Properties predicted by machine learning for possibly hypothetical materials (not first-principles results)

| crystal | functional | remark | energy of formation ΔE<sub>f</sub> [eV per atom] |
|---|---|---|---|
| amorphous Sn67Si13Ge12In8 oxide | ML-r2SCAN+rVV10 | a learned potential made the glass | -1.87 |